Estimates, from a fitted model

For each compound: ML-estimated coefficient of thermal conductivity [W/(m K)]; ML-estimated highest optical phonon frequency [cm⁻¹]
AuC4ClO10, 2.65 1900
Cd₀.₂Zn₀.₈SbS, 1.61 320
HfCd₄Sn₂C, 14.8 360
Zn₂Ga₆Hg₅Te₁₆, 0.90 220
CeRuS₂O, 2.36 520
Hg0.56Zn0.44O [Fm-3m], 3.16 660
DyAgSe2, 0.87 190
KV₂Ni₅ClO₁₀, 3.47 870
Dy2O7Ru2, 3.86 700
Mn2CsClO6, 1.65 940
CsSe₄Cl₃O₃, 0.82 770
Tl₆ZnS₄, 0.466 300
SrMg₂Bi₂, 3.82 220
RbGaTe₂, 1.16 230
Cs₂KBiBr₆, 0.308 180
Ca₂.₈₈Fe₀.₀₉Mn₀.₀₃Ga₀.₅Al₁.₅Si₃O₁₂, 4.85 1000